Y5Zr5AsN10 in Pm-3m was studied in ML-r2SCAN meta-GGA, where its predicted band gap equals 0.0 eV.

Y16Se12S7 in P1 was studied in ML-PBEsol + SOC, where its phonon-limited resistivity at 300 K equals 40 μΩ cm.

Within ML-r2SCAN meta-GGA, Co1 K2 O6 Ta1(111) in #225 is found to have a work function of 4.8 eV.

Br5 Cd1 H1 K2 in #36 was studied in ML-r²SCAN+rVV10, where its shear modulus equals 8 GPa.

CaO(100) [Fm-3m] covered by Fe3C(110) [Pnma], coincidence cell 2 was studied in ML-r²SCAN+rVV10 (remark: this method failed a lab check), where its work of separation equals 1.2 J/m².

As2 Cd1 N2 Th2 Zn1 in #166 was studied in ML-r²SCAN+rVV10, where its predicted band gap equals 0.9 eV.

C8H16N2O4 in P21 was studied in ML-r²SCAN+rVV10, where its electron effective mass equals 6 electron masses.

Au1 Ca1 Zn3 in #63 was studied in ML-r2SCAN meta-GGA, where its plasma frequency equals 5.5 eV.

Cs2TaI4Cl2 in I4/mmm was studied in ML-r²SCAN+rVV10, where its hole mass equals 6 m_e.

Within ML-r2SCAN meta-GGA, Ag1 Pd2 Th1(01-12) in #166 is found to have a surface energy of 1.2 J/m².

cadmium gallate (CdGa2O4) in #227 was studied in ML-HSE06 hybrid DFT, where its predicted band gap equals 3.4 eV.

Within ML-r2SCAN meta-GGA, Al1 Co1 Ga1(110) in #99 is found to have an adsorption energy of H2O by r2SCAN of -0.5 eV.